# Output of a DFT surrogate for known or invented materials

Calculations on amorphous Ga8Si2Se90 with ML-DFT-HSE06 (remark: a learned potential made the glass) yield a predicted band gap excluding tail states of 2.02 eV.
With ML-r²SCAN with HSE06 band edges, we obtain for Ta vacancy in DyTaO4 [P2/c] (remark: further charges may be stable; 4f levels left out) a (0/-) level relative to the valence band maximum of 2.16 eV.
With ML-HSE06+SOC, we obtain for the InₓGa₁₋ₓN (x = 0.1875)/In₀.₁₈₇₅Al₀.₅Ga₀.₃₁₂₅N heterojunction grown on AlN(0001) (remark: this method failed a lab check) a valence-band edge of the first layer above that of the second layer of 0.37 eV.
Calculations on MoWFe₄O₁₂ [P2₁] with ML-DFT-r2SCAN yield a bulk modulus B of 97 GPa.
With ML-RPBE, we obtain for PdMg₁₁Y(010) [C2/m] a DFT (RPBE) adsorption energy for H* of -0.37 eV.
With ML-r²SCAN+rVV10, we obtain for amorphous Se-Te-Ga-Sb (12 at.% Te, 11 at.% Ga and 11 at.% Sb, balance Se) (remark: a learned potential made the glass) a modulus of elasticity of 19.4 GPa.
Calculations on Ti₂ZrB₄C [R3̄m] with ML-DFT-r2SCAN yield a predicted energy gap of 0.00 eV.
Calculations on N on O's site in Ca5MgO6 [P-3m1] (in the growth that favours it most) with ML-r²SCAN with HSE06 band edges (remark: further charges may be stable) yield an E_form (E_F at midgap) of 1.08 eV.
Calculations on Be11Al2Si11P24 [P1] with ML-DFT-r2SCAN yield an isotopically pure average lattice thermal conductivity at 300 K (r2SCAN, BTE) of 74 W/(m·K).
Calculations on Pt₃Ir [Pm3̄m] with ML-DFT-PBEsol yield an intrinsic resistivity at 300 K of 12.9 uOhm cm.
With ML-DFT-HSE06, we obtain for Bi₄In₅Sb₂ [P3m1] a predicted energy gap of 0.00 eV.
Calculations on Mg₅Ni₆Ti [P2/m] with ML-DFT-r2SCAN yield a formation energy of -0.21 eV per atom.